Surrogate-model predictions

crystal & method & remark & interfacial work of separation [J/m2] \\
\hline
film of lithium niobite (0001) on tellurium trioxide (01-12) & estimated r2SCAN+rVV10 & - & 2.52 \\
film of LuIr$_{2}$(110) on NbIr(101) & estimated r2SCAN+rVV10 & - & 4.32 \\
film of PdGa(100) on ruthenium dioxide (110) & estimated r2SCAN+rVV10 & - & 1.7 \\
film of YbHg(111) on Zr$_{3}$AlN(010) & estimated r2SCAN+rVV10 & - & 2.61 \\
film of Hf$_{5}$Si$_{3}$(10-10) on calcium fluoride (110) & estimated r2SCAN+rVV10 & this method failed a lab check: work of separation & 1.31 \\
film of strontium titanate (100) on zinc silicon nitride (010) & estimated r2SCAN+rVV10 & - & 1.31 \\
film of chromium monoboride (021) on zinc gallate (111) & estimated r2SCAN+rVV10 & this method failed a lab check: work of separation & 3.1 \\
film of Ag$_{3}$Sn(100) on nickel monoboride (111) & estimated r2SCAN+rVV10 & - & 1.92 \\
film of hexagonal niobium nitride (10-10) on dimolybdenum nitride (101) & estimated r2SCAN+rVV10 & - & 3.35 \\
P21 HfZrO4(001) [ferroelectric hafnia (100)] on Pnma NdBO3(101) & estimated r2SCAN+rVV10 & - & 1.65 \\
film of dicesium trisulfide (010) on strontium orthotitanate (001) & estimated r2SCAN+rVV10 & - & 0.38 \\
I4/mcm Ta2Si(101) on R-3m CsICl2(01-12) & estimated r2SCAN+rVV10 & this method failed a lab check: work of separation & 2.12 \\
Pm-3m RuAl(100) on I-4 ZnGa2S4(100) & estimated r2SCAN+rVV10 & this method failed a lab check: work of separation & 2.46 \\
film of AuZn(110) on FeNi$_{3}$(110) & estimated r2SCAN+rVV10 & - & 3.32 \\
film of strontium hafnate (010) on barium tritelluride (001) & estimated r2SCAN+rVV10 & - & 0.46 \\
film of Hf$_{5}$Al$_{3}$N(10-10) on pentaniobium trisilicide (110) & estimated r2SCAN+rVV10 & - & 3.66 \\